Surrogate-model predictions

| Formula | Symmetry | Case | Functional | Neutral binding energy [eV] |
|---|---|---|---|---|
| wurtzite BeO | P63mc | single C atom replacing O directly beside an extra Na atom between lattice sites | ML-HSE06 | 6.05 |